MgAl2ZrN4 (Pc) was studied in ML-r2SCAN, where its static dielectric constant κ equals 10.6.